Values estimated by a neural network for known or invented materials

ML-r2SCAN+rVV10 run on amorphous tin aluminum indium oxide (Sn0.55Al0.37In0.08O1.775) (remark: a learned potential made the glass) finished: elastic modulus = 143 GPa
ML-r2SCAN meta-GGA run on LiMg3OsO6 (10-11) [R-3c], from the bulk band edges finished: valence band maximum below the vacuum level = 4.6 eV
ML-r2SCAN with hybrid band edges run on amorphous HfSiO4 on Si (remark: a learned potential made the glass; this method failed a lab check) finished: conduction band step from Si to HfSiO4 = 2.0 eV
ML-r2SCAN+U run on SrRu2Nb2O6 [P4/mmm], neutral O-site vacancy, O-rich finished: formation energy E_f = 4.9 eV
ML-r2SCAN+rVV10 run on hafnium oxide (101) (P42/nmc)/actinium bromide (10-10) (P63/m) junction (remark: this method failed a lab check) finished: separation work = 0.5 J/m²
ML-r2SCAN with HSE06 band edges run on Ba12SiGe2P12 [P-4m2], Si on the P site, growth conditions giving the lowest defect formation energy (remark: further charges may be stable) finished: midgap formation energy = 1.6 eV
ML-r2SCAN meta-GGA run on ThFe2SbPRh2 [P2/m] finished: plasma frequency = 2.0 eV
ML-DFT (PBEsol) run on Mo3B2 [P4/mbm] finished: resistivity ρ at 300 K = 18 μΩ-cm